Surrogate-model predictions

Crystal  Method  Interface separation energy [J m-2]
P-31c Ti3O(0001) on Im-3m Nb(110)  ML-predicted r²SCAN+rVV10  4.4